# Values estimated by a neural network for materials that may not exist

We ran ML-r2SCAN on monoclinic Co13 Ni16 (P2/m) and found that its E_f is 0.00 eV per atom.
When monoclinic Na1 O12 Sn4 Sr6 (Cc) is calculated with ML-r2SCAN, the effective hole mass is 2.84 m₀.
We ran ML-r²SCAN+rVV10 on triclinic Ge11 H14 N2 O3 Pt1 (P-1) and found that its estimated energy band gap is 1.57 eV.
When monoclinic Br16 Ga2 Mg3 Sn3 (C2/m) is calculated with ML-r²SCAN+U+rVV10, the E_f is -1.12 eV per atom.